Estimates, from a fitted model

Columns: ML-estimated Debye temperature [K]; ML-estimated fusion temperature [K]
HfNbCrVLu (No. 229) 227 1590
NaAg2Sb 159 901
Ir0.58Rh0.324Er0.036Se2 (No. 205) 241 1479
GdSbPt 252 1905
ZnSbSe (No. 198) 226 1078
EuSi3Pd 341 1398
Co0.9Mn0.1 441 1602
MnPd5As 261 1359
Ce26Ru8Si9 176 1179
Mg3InPt2 258 1371
HoSc2Ga2 299 1588
CoP2O4 406 1013
Mn2SnPd 242 1400
Pb0.09Sn0.91Se0.2Te0.8 193 981
SrSi2.7Ge0.3Au 348 1328
Ti2Ni0.5Fe0.5 399 1382
MoCo2.38Fe0.62Al4 542 1576
As2Mg2Zn 326 1459
ZrRu0.3Si0.7O4 576 2086
ErFe2Ni2 (No. 139) 299 1423
Ca6O 268 1110
SrFe2Ge9 326 1010
Nb0.83V0.17 275 2236
Sr6Pt23 241 2005
MgTiSi 536 1717
Zn2SnS4 (No. 62) 275 1234
Na0.21Ca0.79Cu3Ru4O12 (No. 204) 516 1508
TiSIn 310 1477
SrSi4 423 1236
Ce3Dy2V12Sn13 314 1618
Co0.7Re0.3 456 1752
Pr2Hf2O5S2 377 2333